We used a machine-learned model to estimate what the named method would give for every value below; these are not calculations or measurements. Some random noise has been added.

For the Ti interstitial at the plane of contact between La2Ni3 (relaxed from COD 1540869) and Si(110) (remark: an idealized interface), we find the ML-r2SCAN segregation energy (best interface site versus semiconductor bulk, negative values favour pile-up) to be -1.5 eV.
Q: What is the ML-r2SCAN bulk-to-interface transfer energy (dopant energy at the best interface site minus that in the semiconductor) for one Au atom in an interstitial position placed at the NbB2-on-Si(110) interface (remark: an idealized interface)? A: -2.6 eV.
In this work, the interface segregation energy (referenced to the dopant inside the semiconductor, negative if the best interface site attracts it) for the Zn_i defect placed at the TiNi2Ga-on-Ge(110) interface (remark: an idealized interface) at the ML-r2SCAN level is -1.3 eV.
Density functional theory with ML-r2SCAN puts the bulk-to-interface segregation energy for one Co atom in an interstitial position at the interface between HfMo2 and Si(001) (remark: an idealized interface) at -2.7 eV.
Within the ML-r2SCAN approximation, the best-site segregation energy (interface minus semiconductor interior) for the In_Ge substitutional defect located at the Ge(111)/Mo3Si boundary (remark: an idealized interface) takes the value -0.8 eV.
When the Ti3Au (relaxed from COD 1510314)/Ge(110) heterointerface hosting Ga substituting for Ge (remark: an idealized interface) is treated with ML-r2SCAN, the segregation energy (dopant energy at the best interface site minus that inside the semiconductor) is about -0.8 eV.
